Machine-learning estimates, not calculations

According to ML-estimated r2SCAN+rVV10, cubic K (110) with a cubic NdCd (100) overlayer has a work of separation per unit area of 0.7 J/m2. According to ML-estimated r2SCAN+rVV10, orthorhombic Au2O3 (110) with a cubic CuBr (110) overlayer has a work of separation per unit area of 1.9 J/m2. According to ML-estimated r2SCAN+rVV10, cubic TlCl (110) with a cubic V3Sn (100) overlayer (remark: this method failed a lab check: work of separation) has a work of separation per unit area of 1.1 J/m2. At the ML-estimated r2SCAN+rVV10 level, trigonal MgI2 (0001) with an orthorhombic SrSn (010) overlayer (remark: this method failed a lab check: work of separation) shows a work of separation per unit area of 0.3 J/m2. At the ML-estimated r2SCAN+rVV10 level, Cu(111) on TiAl-ended Ti3AlN(111) (antiperovskite structure) (remark: this method has passed no lab check, and failed one on pairs that react) shows an interface separation energy of 3.7 J/m2. According to ML-estimated r2SCAN+rVV10, trigonal Si3N4 (10-10) with a cubic K2Se (110) overlayer has a work of separation per unit area of 2 J/m2. According to ML-estimated r2SCAN+rVV10, cubic ThN (100) with a tetragonal TiGa3 (101) overlayer has a work of separation per unit area of 1.9 J/m2. At the ML-estimated r2SCAN+rVV10 level, hexagonal NbAu2 (11-20) with a hexagonal Ru (10-11) overlayer shows a work of separation per unit area of 4.7 J/m2. According to ML-estimated r2SCAN+rVV10, rhombohedral Bi3Se4 (0001) with a cubic HoTl (100) overlayer has a work of separation per unit area of 2.9 J/m2. At the ML-estimated r2SCAN+rVV10 level, P42/mnm IrO2(110) on C2/m Ni3Sn4(001) shows a work of separation per unit area of 2.4 J/m2. At the ML-estimated r2SCAN+rVV10 level, Pnma TiSi(110) on Fm-3m LaMg3(100) shows a work of separation per unit area of 2.2 J/m2. At the ML-estimated r2SCAN+rVV10 level, monoclinic Sc2Si2O7 (010) with a cubic KBr (100) overlayer shows a work of separation per unit area of 0.7 J/m2.